Machine-learning estimates, not calculations

Fm-3m Ca(111) on Fm-3m Co2MnAl(100) was studied in surrogate r²SCAN+rVV10, where its work of separation equals 2.5 J/m².
Within surrogate r²SCAN+rVV10, R-3m RbPrSe2(10-11) on R-3m TlBiTe2(0001) is found to have a work of separation of 0.4 J/m².
Within surrogate r²SCAN+rVV10, P63/mmc Zr(10-10) on Cmcm TiSi2(010) is found to have a work of separation of 4.5 J/m².
a Pnma NaMgF3 (101)/Pbcn Rh2O3 (100) stack was studied in surrogate r²SCAN+rVV10, where its work of separation equals 1.7 J/m².
an I-42d CuAlTe2 (001)/P3_121 Te (10-10) stack was studied in surrogate r²SCAN+rVV10, where its work of separation equals 0.6 J/m².
Within surrogate r²SCAN+rVV10, a Fd-3m LaRu2 (110)/Fd-3m C (110) stack (remark: this method failed a lab check: work of separation) is found to have a work of separation of 4.5 J/m².
a Fm-3m ThP (100)/Fd-3m MgSc2S4 (110) stack was studied in surrogate r²SCAN+rVV10 (remark: this method failed a lab check: work of separation), where its work of separation equals 0.9 J/m².
Within surrogate r²SCAN+rVV10, I4/mcm Mo5Ge3(101) on P21/m TaSe3(001) is found to have a work of separation of 1.9 J/m².
Within surrogate r²SCAN+rVV10, the Ti (0001)/NiSi2 (111) (fluorite structure) interface (remark: this method has passed no lab check, and failed one on pairs that react) is found to have a work of separation of 4 J/m².
Within surrogate r²SCAN+rVV10, P63/mmc NiSb(10-10) on P42/mnm MoO2(101) is found to have a work of separation of 1.3 J/m².
Within surrogate r²SCAN+rVV10, a R-3m KLaTe2 (0001)/Fm-3m PbTe (111) stack is found to have a work of separation of 0.8 J/m².
a R3m MoS2 (0001)/Pna2_1 BeSiN2 (100) stack was studied in surrogate r²SCAN+rVV10, where its work of separation equals 0.4 J/m².
a C2/m CoGe (001)/Fd-3m ZnAl2O4 (100) stack was studied in surrogate r²SCAN+rVV10 (remark: this method failed a lab check: work of separation), where its work of separation equals 2.1 J/m².
Within surrogate r²SCAN+rVV10, a Pm-3m TbHg (111)/P6/mmm HfB2 (11-20) stack is found to have a work of separation of 3.2 J/m².
Within surrogate r²SCAN+rVV10, a P6_3/mmc C (0001)/Fddd RuGa2 (010) stack (remark: this method failed a lab check: work of separation) is found to have a work of separation of 0.4 J/m².
Within surrogate r²SCAN+rVV10, Fm-3m ZrN(100) on Ccce AuSn4(010) is found to have a work of separation of 1.4 J/m².
a Pnma BaCeO3 (001)/P-4m2 InGaSb2 (100) [zincblende (110)] stack was studied in surrogate r²SCAN+rVV10, where its work of separation equals 1.1 J/m².
Within surrogate r²SCAN+rVV10, P63/mmc Mg(10-11) on R-3m Ba3Nb2O8(01-12) (remark: this method failed a lab check: work of separation) is found to have a work of separation of 0.8 J/m².
Within surrogate r²SCAN+rVV10, a Fd-3m LuIr2 (111)/Pnma MgB4 (101) stack (remark: this method failed a lab check: work of separation) is found to have a work of separation of 3.1 J/m².
Within surrogate r²SCAN+rVV10, a Fm-3m K2Pt (110)/Pnma GdAlO3 (001) stack is found to have a work of separation of 0.9 J/m².
Within surrogate r²SCAN+rVV10, a Pm-3m CsBr (110)/P4_12_12 SiO2 (100) stack is found to have a work of separation of 1.2 J/m².
Within surrogate r²SCAN+rVV10, Fd-3m TiW(100) [bcc (100)] on P63/mmc Ti2AlC(0001) is found to have a work of separation of 3.7 J/m².
Within surrogate r²SCAN+rVV10, a Pnma TiSi (110)/Pa-3 MgTe2 (100) stack (remark: this method failed a lab check: work of separation) is found to have a work of separation of 1.1 J/m².
Within surrogate r²SCAN+rVV10, a P4_2/mnm TaO2 (110)/Pnma PtSi (101) stack is found to have a work of separation of 1.5 J/m².
Within surrogate r²SCAN+rVV10, the Ca (001)/TaN-terminated TaN (0001) (ε-TaN structure) interface (remark: this method has passed no lab check, and failed one on pairs that react) is found to have a work of separation of 3 J/m².
F-43m BP(110) on F-43m CdSe(110) was studied in surrogate r²SCAN+rVV10, where its work of separation equals 0.7 J/m².
an I4/mmm TiGa3 (112)/I4_1/amd GdVO4 (110) stack was studied in surrogate r²SCAN+rVV10 (remark: this method failed a lab check: work of separation), where its work of separation equals 1 J/m².
a P6_3/mmc Nb2GaC (0001)/Cmcm ScGe (111) stack was studied in surrogate r²SCAN+rVV10, where its work of separation equals 3.6 J/m².
Co(0001) on Sc-ended ScB2(11−21) (aluminium diboride structure) was studied in surrogate r²SCAN+rVV10 (remark: this method has passed no lab check, and failed one on pairs that react), where its work of separation equals 2.8 J/m².
Within surrogate r²SCAN+rVV10, a Pnma ScAlO3 (001)/I4/mmm SrO2 (001) stack is found to have a work of separation of 0.9 J/m².
a Fm-3m InTe (110)/Ccce AuSn4 (001) stack was studied in surrogate r²SCAN+rVV10, where its work of separation equals 0.7 J/m².
Within surrogate r²SCAN+rVV10, a P6_3/mmc RhTe (10-10)/Pm-3m Mg3NF3 (100) stack (remark: this method failed a lab check: work of separation) is found to have a work of separation of 0.3 J/m².